Surrogate-model predictions

formula  space group  case  theory  remark  result
m-HfO$_2$  -  arsenic–magnesium complex ($\mathrm{As_{O}}$–$\mathrm{Mg_{Hf}}$)  ML-predicted HSE06  shallow levels aren't counted  (1+/1−) CTL above the VBM 2.94 eV
SiC  P6$_3$mc, No. 186  $\mathrm{Ti_{i}}$ diffusion, 4H, +1 charge state  ML-r²SCAN  -  migration barrier 2.93 eV
hexagonal GaN  -  lithium–nitrogen complex ($\mathrm{Li_{Ga}}$–$\mathrm{N_{i}}$)  estimated HSE06  shallow levels aren't counted  (2+/1+) CTL above the VBM 0.57 eV
α-quartz SiO$_2$  -  aluminum–lithium complex ($\mathrm{Al_{Si}}$–$\mathrm{Li_{i}}$)  estimated HSE06  shallow levels aren't counted  (1+/0) CTL above the VBM 0.31 eV
Si-I  -  vacancy–carbon complex ($\mathrm{V_{Si}}$–$\mathrm{C_{i}}$)  estimated HSE06  -  binding energy (($\mathrm{V_{Si}}$–$\mathrm{C_{i}}$)[0] formed from $\mathrm{V_{Si}}$[0] + $\mathrm{C_{i}}$[0], positive if bound) 3.23 eV
quartz-type GeO$_2$  -  lithium–tin complex ($\mathrm{Li_{Ge}}$–$\mathrm{Sn_{Ge}}$)  ML-estimated HSE06  shallow levels aren't counted  (1+/0) CTL above the VBM 1.48 eV
θ-Al$_2$O$_3$  -  arsenic–calcium complex ($\mathrm{As_{O}}$–$\mathrm{Ca_{Al}}$)  ML-predicted HSE06  shallow levels aren't counted  (1+/0) CTL below the CBM 4.46 eV
monoclinic ZrO$_2$  -  calcium–indium complex ($\mathrm{Ca_{Zr}}$–$\mathrm{In_{Zr}}$)  estimated HSE06  shallow levels aren't counted  (0/1−) CTL above the VBM 0.84 eV